Estimates from a network trained on simulations for materials that may not exist (not first-principles results)

1. CdSb$_2$ (cadmium antimonide) (space group I4$_1$22), (110) surface, from the bulk band edges: ML-r²SCAN+rVV10 valence band maximum below the vacuum level 4.51 eV
2. Sr$_2$Hf$_7$O$_{16}$ (strontium hafnium oxide) (space group Cmce), (100) surface, from the bulk band edges: ML-r2SCAN valence band maximum below the vacuum level 5.66 eV
3. La$_2$MoO$_6$ (lanthanum molybdenum oxide) (space group C2/m), (20$\bar{1}$) surface, from the bulk band edges: ML-r2SCAN valence band maximum below the vacuum level 6.65 eV
4. MgBeSe$_2$ (magnesium beryllium selenide) (space group Pmn2$_1$), (010) surface, from the bulk band edges: ML-r²SCAN+rVV10 valence band maximum below the vacuum level 6.17 eV
5. Ga3AlO6 (space group C2), (010) surface, from the bulk band edges: ML-HSE06 valence band maximum below the vacuum level 8.76 eV
6. C$_{11}$H$_{10}$Cl$_2$AgIN$_2$S$_2$(1$\bar{1}$0) (space group P$\bar{1}$), from the bulk band edges: ML-HSE06 valence band maximum below the vacuum level 5.87 eV
7. FPrSe(110) (space group P2$_1$3), from the bulk band edges: ML-HSE06 (remark: 4f levels left out) valence band maximum below the vacuum level 6.25 eV
8. BaGa$_7$O$_{32}$Sc$_7$Zn$_{10}$(100) (space group P$\bar{1}$), from the bulk band edges: ML-r2SCAN valence band maximum below the vacuum level 6.16 eV
9. AgFeO$_8$Se$_2$(001) (space group C2/m), from the bulk band edges: ML-r²SCAN+U valence band maximum below the vacuum level 6.04 eV
10. Ca$_4$ClGe$_2$N$_5$(0001) (space group R$\bar{3}$m), from the bulk band edges: ML-HSE06 valence band maximum below the vacuum level 6.00 eV
11. F$_6$GeMg(0001) (space group R$\bar{3}$), from the bulk band edges: ML-HSE06 valence band maximum below the vacuum level 12.06 eV
12. CuGe$_2$O$_{14}$Te$_2$Y$_2$(001) (space group P$\bar{1}$), from the bulk band edges: ML-HSE06 valence band maximum below the vacuum level 8.32 eV
13. SrZrO$_3$ (strontium zirconium oxide) (space group R$\bar{3}$), (0001) surface, from the bulk band edges: ML-r²SCAN+rVV10 valence band maximum below the vacuum level 3.79 eV
14. Cd$_{31}$Be$_7$Ga$_2$S$_{40}$ (cadmium beryllium gallium sulfide) (space group P1), (01$\bar{1}$) surface, from the bulk band edges: ML-r2SCAN valence band maximum below the vacuum level 5.03 eV
15. GaGeN$_3$Zn(22$\bar{3}$) (space group Cc), from the bulk band edges: ML-HSE06 valence band maximum below the vacuum level 6.68 eV
16. InAl4As5 (space group C2), (114) surface, from the bulk band edges: ML-HSE06 valence band maximum below the vacuum level 5.67 eV